The following values are all machine-learning estimates of the named functional's results, rather than calculations or measurements. Some random noise has been added.

The ML-r2SCAN data give the bulk-to-interface transfer energy (dopant energy at the best interface site minus that in the semiconductor) for Cl at an interstitial site at the Ge(110) face beneath a layer of Zr3Si2 (U3Si2 type) (remark: an idealized interface) as about -2.9 eV.
ML-HSE06 puts the defect-pair binding energy for InGaAs2 with a single Te atom replacing As sitting right next to a single Sb atom replacing As (remark: all defects neutral) at about 0.4 eV.
ML-r2SCAN best-site segregation energy for an extra B atom between lattice sites in the interfacial region of Pb/Ge(001) (remark: an idealized interface): about -2.4 eV.
Density functional theory with ML-HSE06 puts the neutral-state binding energy for the Au_i defect immediately neighbouring the La-on-Ge substitution in Ge at 2.0 eV.
Estimated relaxed separation work for the Cu(111)/Ti-ended Ti2SC(0001) (211 MAX structure) interface with H at a dose of 1.3e15 cm^-2 (remark: not checked against measurements) (ML-r2SCAN): 1.8 J/m².
Evaluating the interfacial work of separation (both surfaces relaxed, impurity retained by the one that binds it more strongly) for an overlayer of Ir(111) on corundum-type In2O3(0001) with 10.2 atoms/nm² of Mg at the buried interface (remark: this method failed a lab check: a work of adhesion's change between two substrates) with ML-r2SCAN+rVV10 gives 2.4 J/m².
